{"compound": "CaZnZr", "space_group": "Cmcm, orthorhombic", "method": "ML-r²SCAN", "elastic constant (C13) [GPa]": 32}
{"compound": "Cu3NbPt2", "space_group": "P6/mmm, hexagonal", "method": "ML-r²SCAN", "elastic constant (C13) [GPa]": 136}
{"compound": "Bi5La3O12", "space_group": "I2_12_12_1, orthorhombic", "method": "ML-r2SCAN and HSE06", "elastic constant (C13) [GPa]": 49}
{"compound": "YMnSi3", "space_group": "P63/mmc", "method": "ML-r²SCAN", "elastic constant (C13) [GPa]": 51}
{"compound": "Au2CdGe2Sr", "space_group": "P-3m1, trigonal", "method": "ML-r²SCAN", "elastic constant (C13) [GPa]": 44}
{"compound": "C2Fe2Tm", "space_group": "Fddd, orthorhombic", "method": "ML-r²SCAN", "elastic constant (C13) [GPa]": 149}
{"compound": "Cd4Sn4Sr3", "space_group": "Immm, orthorhombic", "method": "ML-r²SCAN", "elastic constant (C13) [GPa]": 24}
{"compound": "Na2O5Os", "space_group": "P2_1/c, monoclinic", "method": "ML-r²SCAN", "elastic constant (C13) [GPa]": 20}
{"compound": "Ca10Ga5Ra6Sr3", "space_group": "Pm, monoclinic", "method": "ML-r²SCAN", "elastic constant (C13) [GPa]": 9}
{"compound": "Bi2Gd3Sn6Te6", "space_group": "P2_1/m, monoclinic", "method": "ML-r²SCAN", "elastic constant (C13) [GPa]": 29}
{"compound": "Ge2SbTe4", "space_group": "C2/m, monoclinic", "method": "ML-r2SCAN+rVV10", "elastic constant (C13) [GPa]": 25}
{"compound": "ClIrS", "space_group": "C2/m, monoclinic", "method": "ML-r2SCAN+rVV10", "elastic constant (C13) [GPa]": 23}
{"compound": "AgAs3B4", "space_group": "P63/m", "method": "ML-r²SCAN", "elastic constant (C13) [GPa]": 38}
{"compound": "Cu3Ga2Y", "space_group": "Cmmm, orthorhombic", "method": "ML-r²SCAN", "elastic constant (C13) [GPa]": 80}
{"compound": "YTa3S6", "space_group": "P63/mcm", "method": "ML-r²SCAN", "elastic constant (C13) [GPa]": 48}
{"compound": "CoF5Y", "space_group": "Imma, orthorhombic", "method": "ML-r2SCAN+U", "elastic constant (C13) [GPa]": 67}